crystal, space group, system, method, remark, result
CaHfS3, Pnma, "O on S's site, in the growth that favours it most", ML-r²SCAN with HSE06 band edges, further charges may be stable, formation energy (E_F = E_g/2) 0.9 eV
BaCF, C2/m, "F vacancy, in the growth that favours it most", ML-r²SCAN with HSE06 band edges, further charges may be stable, formation energy (E_F = E_g/2) -1.0 eV
triclinic Ag₃CuS₂, No. 1, "Cu-on-Ag antisite defect, at the chemical potential limit most favorable to the defect", ML-r²SCAN+rVV10 with HSE06 band edges, further charges may be stable, formation energy (E_F = E_g/2) 0.2 eV
monoclinic SrMgP₃O₂N₅, No. 14, "substitutional F impurity at the O site, at the chemical potential limit most favorable to the defect", ML-r²SCAN with HSE06 band edges, further charges may be stable, formation energy (E_F = E_g/2) 1.7 eV
tetragonal ordered Mg₀.₅Hg₀.₅SiAs₂, No. 82, H interstitial defect, "an ML model of the study of a defect (r²SCAN, against HSE06's band edges)", further charges may be stable, "energy of formation of the defect with the Fermi energy at the gap centre, in the growth limit that favours it 1.5 eV"
tetragonal LiBO₂, No. 122, "substitutional Sr impurity at the Li site, at the chemical potential limit most favorable to the defect", ML-r²SCAN with HSE06 band edges, further charges may be stable, formation energy (E_F = E_g/2) 3.7 eV
orthorhombic RbKP₃, No. 69, "native P interstitial, at the chemical potential limit most favorable to the defect", ML-r²SCAN with HSE06 band edges, further charges may be stable, formation energy (E_F = E_g/2) 1.3 eV
tetragonal CsAgO, No. 139, "substitutional Pt impurity at the Ag site, at the chemical potential limit most favorable to the defect", ML-r²SCAN+rVV10 with HSE06 band edges, further charges may be stable, formation energy (E_F = E_g/2) 2.0 eV